Output of a DFT surrogate (not simulated directly):

amorphous Ge60Sc40 oxide was studied in ML-r²SCAN (remark: a learned potential made the glass), where its formation energy equals -2.64 eV/atom.
Within ML-r²SCAN, amorphous Sb82Sc18 oxynitride with 27% N (remark: a learned potential made the glass) is found to have a formation energy of -1.51 eV/atom.
a-Se-Ga-Te (34 at.% Ga and 14 at.% Te, balance Se) was studied in ML-r2SCAN+D3 (remark: a learned potential made the glass), where its formation energy equals -0.44 eV/atom.
amorphous Al47As44Y9 oxide was studied in ML-r²SCAN (remark: a learned potential made the glass), where its formation energy equals -2.67 eV/atom.
Within ML-r²SCAN, a-Si$_{24.5}$Mg$_{8.3}$Y$_{4.9}$O$_{58}$N$_{4.4}$ (remark: a learned potential made the glass) is found to have a formation energy of -2.88 eV/atom.
Within ML-r2SCAN+D3, a-Te-As-S-Se (21 at.% As, 19 at.% S and 18 at.% Se, balance Te) (remark: a learned potential made the glass) is found to have a formation energy of 0.04 eV/atom.
a-Ta-Si-Al-O (cation ratio Ta:Si:Al = 41:41:18) was studied in ML-r²SCAN (remark: a learned potential made the glass), where its formation energy equals -2.96 eV/atom.
a-Si-La-Y-O (cation ratio Si:La:Y = 53:29:18) was studied in ML-r²SCAN (remark: a learned potential made the glass), where its formation energy equals -3.34 eV/atom.
a-Sb-Te-Si-S (31 at.% Te, 29 at.% Si and 4 at.% S, balance Sb) was studied in ML-r2SCAN+D3 (remark: a learned potential made the glass), where its formation energy equals 0.04 eV/atom.
a-Se-S-Ga-Ge (37 at.% S, 20 at.% Ga and 6 at.% Ge, balance Se) was studied in ML-r2SCAN+D3 (remark: a learned potential made the glass), where its formation energy equals -0.30 eV/atom.
Within ML-r²SCAN, amorphous As71Sc29 oxide (remark: a learned potential made the glass) is found to have a formation energy of -2.32 eV/atom.
amorphous Sb89Sr11 oxide was studied in ML-r²SCAN (remark: a learned potential made the glass), where its formation energy equals -1.91 eV/atom.
a-Sb-Te-Si (32 at.% Te and 21 at.% Si, balance Sb) was studied in ML-r2SCAN+D3 (remark: a learned potential made the glass), where its formation energy equals 0.06 eV/atom.
Within ML-r²SCAN, a-Si$_{23.9}$Al$_{15.3}$O$_{40.7}$N$_{20.1}$ (remark: a learned potential made the glass) is found to have a formation energy of -2.29 eV/atom.
Within ML-r²SCAN, a-Si$_{21.4}$Mg$_{11.9}$Sc$_{6.3}$O$_{53.2}$N$_{7.3}$ (remark: a learned potential made the glass) is found to have a formation energy of -2.80 eV/atom.
a-S-Ge-Ga (28 at.% Ge and 23 at.% Ga, balance S) was studied in ML-r2SCAN+D3 (remark: a learned potential made the glass), where its formation energy equals -0.37 eV/atom.
Within ML-r²SCAN, a-Al-Si-La-O (cation ratio Al:Si:La = 47:43:10) (remark: a learned potential made the glass) is found to have a formation energy of -3.10 eV/atom.
a-La-Si-Al-Ta-O (cation ratio La:Si:Al:Ta = 41:27:22:10) was studied in ML-r²SCAN (remark: a learned potential made the glass), where its formation energy equals -3.35 eV/atom.
Within ML-r²SCAN, amorphous As73La23Sr4 oxide (remark: a learned potential made the glass) is found to have a formation energy of -2.29 eV/atom.
amorphous Si70Ta16Y14 oxide was studied in ML-r²SCAN (remark: a learned potential made the glass), where its formation energy equals -3.03 eV/atom.
Within ML-r2SCAN+D3, a-S-Ge-Si-Te-Sb (18 at.% Ge, 18 at.% Si, 16 at.% Te and 5 at.% Sb, balance S) (remark: a learned potential made the glass) is found to have a formation energy of -0.33 eV/atom.
a-Se-Te-Ge-Si-Ga (22 at.% Te, 18 at.% Ge, 5 at.% Si and 3 at.% Ga, balance Se) was studied in ML-r2SCAN+D3 (remark: a learned potential made the glass), where its formation energy equals -0.15 eV/atom.
Within ML-r2SCAN+D3, amorphous Ga12Si14S52Se22 (remark: a learned potential made the glass) is found to have a formation energy of -0.39 eV/atom.
amorphous Si48Ta28Sc16Y8 oxynitride with 6% N was studied in ML-r²SCAN (remark: a learned potential made the glass), where its formation energy equals -2.97 eV/atom.